Output of a DFT surrogate for known or invented materials:

- Ba2GeTe2Se2 in P21/m, (201) surface, from the bulk band edges: ML-r2SCAN+rVV10 ionization energy 4.35 eV